Estimated by a model fitted to DFT

[ML-hybrid DFT (HSE06)] α-alumina, tantalum–yttrium complex (Ta_Al–Y_Al): Eb ((Ta_Al–Y_Al)[1−] formed from Ta_Al[1−] + Y_Al[0], positive = bound) = 0.69 eV
[ML-predicted hybrid DFT (HSE06)] wurtzite aluminum nitride (P6₃mc, No. 186), cobalt–nitrogen complex (Coᵢ–Nᵢ): Eb (EF at the VBM, positive = bound) = -1.32 eV
[estimated hybrid DFT (HSE06)] cubic Sc2O3 (Ia-3), C on O's site next to a vacancy of Sc: Eb ((C_O–V_Sc)[3+] formed from C_O[6+] + V_Sc[3−], positive = bound) = 5.68 eV
[ML-predicted hybrid DFT (HSE06)] diamond cubic Si (Fd-3m), Zr on Si's site next to a vacancy of Si: Eb ((Zr_Si–V_Si)[0] formed from Zr_Si[0] + V_Si[0], positive = bound) = 1.67 eV
[ML-estimated hybrid DFT (HSE06)] sphalerite (zinc sulfide), manganese–tantalum complex (Mn_Zn–Ta_Zn): Eb ((Mn_Zn–Ta_Zn)[2+] formed from Mn_Zn[1+] + Ta_Zn[1+], positive = bound) = -0.26 eV
[ML-hybrid DFT (HSE06)] InGaZnO₄ (IGZO) (P2/m, No. 10), gallium–tungsten complex (Ga_O–W_Ga), alloy with ordered site occupancy: Eb (neutral pair from neutral constituents, positive = bound) = 2.37 eV
[ML-estimated hybrid DFT (HSE06)] A-lanthanum oxide, lithium–nickel complex (Li_La–Niᵢ): Eb ((Li_La–Niᵢ)[1−] formed from Li_La[2−] + Niᵢ[1+], positive = bound) = 1.31 eV
[surrogate hybrid DFT (HSE06)] C (carbon) (Fd3̄m, No. 227), chromium–copper complex (Crᵢ–Cuᵢ): Eb ((Crᵢ–Cuᵢ)[0] formed from Crᵢ[0] + Cuᵢ[0], positive = bound) = 2.96 eV